Learned estimates of DFT results for known or invented materials (not calculations)

With an ML model of the study of a defect (r²SCAN, against HSE06's band edges), we obtain for interstitial Na in GeO2 in P42/mnm (remark: further charges may be stable) an E_form (mid-gap Fermi level, growth conditions favoring the defect) of 4.29 eV.

With ML-r²SCAN+rVV10, we obtain for single-layer SnO/CuZn(110) an unrelaxed W_sep of 0.91 J m-2.

With ML-r²SCAN with HSE06 band edges, we obtain for a Mgᵢ center in CaGa₂As₂ in R3̄m, No. 166 (growth conditions giving the lowest defect formation energy) (remark: further charges may be stable) a formation energy (EF = Eg/2) of 2.53 eV.

Calculations on CdₓZn₁₋ₓO (x = 0.0625)/AlₓGa₁₋ₓN (x = 0.0625), coherently strained to (0001)-oriented GaN with ML-HSE06+SOC (remark: this method failed a lab check) yield a CBO (Al₀.₀₆₂₅Ga₀.₉₃₇₅N relative to Cd₀.₀₆₂₅Zn₀.₉₃₇₅O) of 0.60 eV.

Calculations on Ca₂InS₃ in P3̄m1, No. 164 with ML-r²SCAN+rVV10 yield an ωp of 2.10 eV.

Calculations on CdTe(110) [F4̄3m] grown on RbLaO₂(101̄4) [R3̄m], fit 2 with ML-r²SCAN+rVV10 with HSE06 band edges yield a VBO (CdTe relative to RbLaO₂) of 0.63 eV.

With ML-r2SCAN, we obtain for Ca₄Ag₆Hg₂Ge₃O₁₅ in P2/c, No. 13 an optical dielectric constant of 4.70.

Calculations on the Ca₃Lu₂Ta₂W₃S₂₀(010) surface in P2/c, No. 13 with ML-r2SCAN yield a surface energy σ of 0.23 J m-2.

With ML-r2SCAN, we obtain for K₅As₃O₁₀ in C2/c, No. 15 an ε_elec from r2SCAN of 2.47.

Calculations on Cs₆Mg₂Ti₃ZnSe₁₂ in P1̄, No. 2 with ML-HSE06 yield an estimated bandgap energy of 2.75 eV.

With ML-r²SCAN+rVV10, we obtain for the C₈Rb₇NdO₉(101̄) surface in P1̄, No. 2 (from the bulk band edges) (remark: 4f levels left out) an ionisation energy of 3.17 eV.

Calculations on UHfC₂ in R3̄m, No. 166 with ML-r²SCAN, quasi-harmonic to first order yield a direction-averaged linear expansion coefficient αL(300 K) computed with the r2SCAN functional of 5.6 ×10⁻⁶ K⁻¹.

With ML-r²SCAN+rVV10, we obtain for a-Si₁₉.₇Zr₁₀.₅Al₃.₇O₆₆ (remark: a learned potential made the glass) a mass per unit volume of 3.21 g/cm^3.

With ML-r2SCAN, we obtain for Al and Cu on each other's sites in Cu2Al in I4/mmm (charge: 0) an energy required to interchange two atoms on nearby lattice sites of 0.65 eV.

With ML-r2SCAN, we obtain for the (11-23) surface of Ce2Mg15Si5Ru8 in P63/mcm a surface energy σ of 1.34 J m-2.

Calculations on β-Al0.25In0.25Ga1.5O3/β-AlIn0.25Ga0.75O3 on β-Al0.25Ga1.75O3(−201) with an ML model of a dielectric-dependent hybrid+SOC (remark: this method failed a lab check) yield a CBO (β-AlIn₀.₂₅Ga₀.₇₅O₃ relative to β-Al₀.₂₅In₀.₂₅Ga₁.₅O₃) of 0.53 eV.

With ML-r2SCAN, we obtain for HfW2 on ZnO(000-1) an energy per unit interface area of -3.81 J m-2.

Calculations on NpRu₂Te₂ in I4/mmm, No. 139 with ML-r2SCAN yield a bulk modulus B of 72 GPa.

Calculations on amorphous La32Se68 with ML-r²SCAN+rVV10 (remark: a learned potential made the glass) yield a formation energy of -1.61 eV/atom.

With ML-r2SCAN, we obtain for MgZn₂O₃ in Cmc2₁, No. 36 an effective mass (holes) of 2.44 m0.

With an ML model of a learned potential, we obtain for a-Se₀.₄₇As₀.₃₁Si₀.₁₆Sb₀.₀₆ a density (d) of 3.87 g/cm^3.

With an ML model of a learned potential, we obtain for amorphous Al46Si40Sc7Mg7 oxide a density (d) of 2.63 g/cm^3.

Calculations on monolayer h-BN on Ta2Se with ML-r²SCAN+rVV10 with HSE06 band edges (remark: this method failed a lab check) yield an Ec − EF at the interface of 2.65 eV.

Calculations on CdTcO₄F in C2/c, No. 15 with ML-r²SCAN+rVV10 yield an E_form of -1.70 eV/atom.

With ML-r²SCAN+U, we obtain for CrNb(P₂O₇)₂ in P1, No. 1 a conduction-band effective mass of 6.0 m0.

With an ML model of the study of adsorption in HSE06+D4 (starting from r²SCAN's structures), we obtain for a (210) slab of titanium monosilicide (TiSi) in Pnma, No. 62 an adsorption energy E_ads of CO calculated using HSE06 with the D4 dispersion correction of -1.27 eV.

Calculations on amorphous Hf83H17 at 2.341 g/cm³ with ML-r²SCAN+rVV10 (remark: a learned potential made the glass) yield a formation energy of 0.04 eV/atom.

With ML-r²SCAN+rVV10, we obtain for BaRuZn3 in Pm-3m a modulus of elasticity in shear of 25.5 GPa.

Calculations on amorphous SiO2/HfO2 with an oxide layer of 50% Dy and 50% Na with ML-r2SCAN (remark: a learned potential made the glass; this method failed a lab check; the HfO2 is largely crystalline) yield a ΔVt of -1.079 V.

With ML-r²SCAN+rVV10 with HSE06 band edges, we obtain for the Ni₅Ge₃(001) [C2]/IrP₃(100) [Im3̄] contact (remark: this method failed a lab check) an Ec − EF at the interface of 1.11 eV.

With ML-r²SCAN+rVV10, we obtain for AuInMoS₄ in Pc, No. 7 an estimated bandgap energy of 0.87 eV.

Calculations on the dilute limit of W doping in platinum (Pt) in Fm3̄m, No. 225 with ML-r2SCAN yield a dissolution energy from the elemental solute of -1.91 eV.